{"compound": "amorphous hafnium yttrium silicon oxynitride (Y/(Hf+Y+Si) = 0.23, Si/(Hf+Y+Si) = 0.04, N/(N+O) = 0.15)", "method": "ML-r2SCAN+rVV10", "remark": "a learned potential made the glass", "formation energy [eV/atom]": -3.4}
{"compound": "amorphous hafnium yttrium oxynitride (Y/(Hf+Y) = 0.18, N/(N+O) = 0.23)", "method": "ML-r2SCAN+rVV10", "remark": "a learned potential made the glass", "formation energy [eV/atom]": -3.3}
{"compound": "a-Al₀.₇₃Zr₀.₁Hf₀.₁La₀.₀₇O₁.₆", "method": "ML-r2SCAN+rVV10", "remark": "a learned potential made the glass", "formation energy [eV/atom]": -3.4}
{"compound": "a-In₀.₁₃As₀.₅S₀.₃₇", "method": "ML-r2SCAN+rVV10", "remark": "a learned potential made the glass", "formation energy [eV/atom]": -0.1}
{"compound": "a-Sn₀.₈₄Ge₀.₁₃Hf₀.₀₃O₂", "method": "ML-r2SCAN+rVV10", "remark": "a learned potential made the glass", "formation energy [eV/atom]": -1.8}
{"compound": "a-Si–N (62 at.% Si and 38 at.% N, ρ = 2.426 g/cm³)", "method": "ML-r2SCAN+rVV10", "remark": "a learned potential made the glass", "formation energy [eV/atom]": -0.5}
{"compound": "amorphous Al59Hf33La8 oxide", "method": "ML-r2SCAN+rVV10", "remark": "a learned potential made the glass", "formation energy [eV/atom]": -3.5}
{"compound": "amorphous Sb56Si8Te36", "method": "ML-r2SCAN+rVV10", "remark": "a learned potential made the glass", "formation energy [eV/atom]": 0.1}
{"compound": "a-Ga₀.₉₁Sn₀.₀₆Zn₀.₀₃O₁.₅₁", "method": "ML-r2SCAN+rVV10", "remark": "a learned potential made the glass", "formation energy [eV/atom]": -2.0}
{"compound": "a-Ti₀.₅₆Si₀.₄₄O₂", "method": "ML-r2SCAN+rVV10", "remark": "a learned potential made the glass", "formation energy [eV/atom]": -3.1}
{"compound": "amorphous B68Y32 oxynitride with 39% N", "method": "ML-r2SCAN+rVV10", "remark": "a learned potential made the glass", "formation energy [eV/atom]": -2.3}
{"compound": "amorphous Fe₀.₄₄Nb₀.₂₇B₀.₂₉ alloy", "method": "ML-r2SCAN meta-GGA", "remark": "a learned potential made the glass", "formation energy [eV/atom]": -0.1}